Task: estimate the ML-DD-RSH-CAM result for an Al vacancy defect in cubic CsNa2Al2P3O12 (#230) (remark: further charges may be stable).
Answer: (+/0) defect level above the top of the valence band 2.11 eV